Compound & Symmetry & Method & Remark & Result \\
\hline
3C-SiC(100)/Mg5Ga2 interface & - & ML-r2SCAN with HSE06 band edges & this method failed a lab check & ΦBn 0.35 eV \\
hexagonal WRe8C & P-6m2 & ML-r²SCAN & - & shear elastic modulus 202 GPa \\